Compound, Space group, Case, Theory, Remark, Result
Al3SbO6, P2, (102) surface, ML-r2SCAN+rVV10, -, surface energy 1.3 J/m^2
49.5GeO2–45.3SiO2–5.3P2O5 glass (mol%), -, -, ML-r2SCAN+rVV10, a learned potential made the glass, density 3.0 g cm⁻³
79In2O3–21Ga2O3 glass (mol%), -, -, ML-DFT (r2SCAN), a learned potential made the glass, low-frequency dielectric constant 15
tetragonal ZnI2, P42/nmc, -, ML-r2SCAN+rVV10, -, estimated energy gap 2.8 eV
Ca2TaN3, C2/m, Ca on Ta's site, ML-hybrid DFT (HSE06), further charges may be stable, acceptor level (0/−1) above E_v 0.0 eV
trigonal Al2Ti3Si2O13, P312, -, ML-hybrid DFT (HSE06), -, estimated energy gap 4.3 eV
monoclinic NiTeO4, C2/m, -, ML-r2SCAN+U, -, estimated energy gap 2.0 eV
Y12Co2NiPd9, C2, -, ML-DFT (r2SCAN), -, estimated energy gap 0.0 eV